Machine-learning estimates, not calculations

formula; space group; case; theory; result
monoclinic HfO2; -; C_i defect directly beside Lu at a site normally held by Hf; ML-HSE06; binding energy (attraction positive) for Lu_Hf(-1) + C_i(-1) → Lu_Hf–C_i(-2) 0.02 eV
InP; F-43m; Cl_P–V_P complex [-1], zinc-blende; surrogate r2SCAN; diffusion barrier 2.3 eV
hafnon, HfSiO4; -; Sn_Si-V_Si pair; surrogate HSE06; binding energy evaluated at mid-gap 0.25 eV
rutile SnO2; -; Si_O-F_i complex; surrogate HSE06; reaction energy gain for Si_O(0) + F_i(-1) → Si_O–F_i(-1) 0.95 eV